Estimated by a model fitted to DFT

We ran estimated r2SCAN+rVV10 on a hexagonal Zn (0001)/orthorhombic BaGeO3 (001) stack (remark: this method failed a lab check: work of separation) and found that its work of separation is 0.7 J m-2.
When P-4m2 AlInAs2(001) [zincblende (100)] on I-42m Cu2CdSiTe4(001) is calculated with estimated r2SCAN+rVV10, the work of separation is 0.7 J m-2.
We ran estimated r2SCAN+rVV10 on I4/m Ti5Te4(100) on R-3m Sb(0001) and found that its work of separation is 0.3 J m-2.
We ran estimated r2SCAN+rVV10 on a cubic CoSi (100)/hexagonal BeO (10-10) stack (remark: this method failed a lab check: work of separation) and found that its work of separation is 0.9 J m-2.
We ran estimated r2SCAN+rVV10 on a cubic Yb (110)/cubic LaRu2 (100) stack and found that its work of separation is 2.4 J m-2.
We ran estimated r2SCAN+rVV10 on Pm-3m HoTl(110) on Cmcm YSi(010) and found that its work of separation is 1.7 J m-2.
When an orthorhombic Cu2GeTe3 (101)/hexagonal K3Bi (10-10) stack is calculated with estimated r2SCAN+rVV10 (remark: this method failed a lab check: work of separation), the work of separation is 0.6 J m-2.
We ran estimated r2SCAN+rVV10 on a cubic Fe (110)/cubic Xe (100) stack (remark: this method failed a lab check: work of separation) and found that its work of separation is 0.3 J m-2.
When the YF3 (001)/Ag (001) interface is calculated with estimated r2SCAN+rVV10 (remark: this method failed a lab check: a work of adhesion's change between two substrates), the work of separation is 0.6 J m-2.
When P63/mmc Mg(0001) on Cmcm CaAg(010) is calculated with estimated r2SCAN+rVV10, the work of separation is 1.1 J m-2.
When R-3m PdCoO2(01-15) on P63/mmc AuSn(10-10) is calculated with estimated r2SCAN+rVV10, the work of separation is 2 J m-2.
We ran estimated r2SCAN+rVV10 on P4/mmm FePt(001) on Fm-3m PbS(100) (remark: this method failed a lab check: work of separation) and found that its work of separation is 2.3 J m-2.
We ran estimated r2SCAN+rVV10 on a fcc Cu (110)/orthorhombic Pt2Ge3 (100) stack and found that its work of separation is 2.9 J m-2.
We ran estimated r2SCAN+rVV10 on a hexagonal Hf3Al3C5 (0001)/tetragonal CdSnAs2 (110) stack (remark: this method failed a lab check: work of separation) and found that its work of separation is 1.9 J m-2.
When a hexagonal TiSe (10-10)/CsCl-type SmRh (110) stack is calculated with estimated r2SCAN+rVV10, the work of separation is 1.9 J m-2.
When Fm-3m CaSe(100) on P-3m1 CaMg2N2(0001) is calculated with estimated r2SCAN+rVV10, the work of separation is 0.6 J m-2.
We ran estimated r2SCAN+rVV10 on a cubic ErSb (100)/tetragonal InBi (001) stack and found that its work of separation is 0.6 J m-2.
We ran estimated r2SCAN+rVV10 on a monoclinic BaBiO3 (001)/tetragonal HfO2 (101) stack and found that its work of separation is 1 J m-2.
When a cubic TaN (100)/bcc Cr (100) stack is calculated with estimated r2SCAN+rVV10, the work of separation is 2.3 J m-2.
When a cubic CsPbF3 (110)/cubic CdS (110) stack is calculated with estimated r2SCAN+rVV10, the work of separation is 0.5 J m-2.
When a cubic LaZn (110)/A15 Nb3Te (110) stack is calculated with estimated r2SCAN+rVV10, the work of separation is 3.2 J m-2.
We ran estimated r2SCAN+rVV10 on P4/nmm HfSiS(001) on Pm-3m Ca3SnO(110) (remark: this method failed a lab check: work of separation) and found that its work of separation is 0.7 J m-2.
We ran estimated r2SCAN+rVV10 on a γ′-Cu3Al (100)/olivine-type Ca2GeO4 (100) stack (remark: this method failed a lab check: work of separation) and found that its work of separation is 0.8 J m-2.
We ran estimated r2SCAN+rVV10 on a cubic LaRu2 (111)/4H-CdBr2 (0001) stack (remark: this method failed a lab check: work of separation) and found that its work of separation is 0.8 J m-2.
We ran estimated r2SCAN+rVV10 on Pm-3m NdCd(111) on P63/mmc Ta2GaC(0001) and found that its work of separation is 3.3 J m-2.
We ran estimated r2SCAN+rVV10 on a hexagonal Sr (10-10)/tetragonal Ca3BN3 (110) stack (remark: this method failed a lab check: work of separation) and found that its work of separation is 0.8 J m-2.
When a cubic Cs2GeF6 (110)/tetragonal AcOBr (001) stack is calculated with estimated r2SCAN+rVV10, the work of separation is 0.3 J m-2.
We ran estimated r2SCAN+rVV10 on the N-terminated Ti3AlN (111)/Mo (110) interface (remark: this method has passed no lab check, and failed one on pairs that react) and found that its work of separation is 4.6 J m-2.
When Fm-3m CaF2(111) on P-3m1 AgScSe2(0001) is calculated with estimated r2SCAN+rVV10, the work of separation is 0.5 J m-2.
We ran estimated r2SCAN+rVV10 on a M'-GdTaO4 (001)/rhombohedral B (11-20) stack and found that its work of separation is 1.7 J m-2.
When a rhombohedral Ti2O3 (0001)/cubic Ni3Ge (111) stack is calculated with estimated r2SCAN+rVV10, the work of separation is 2.7 J m-2.
We ran estimated r2SCAN+rVV10 on Pa-3 PdAs2(110) on I4/mmm Gd2BiO2(103) and found that its work of separation is 1.3 J m-2.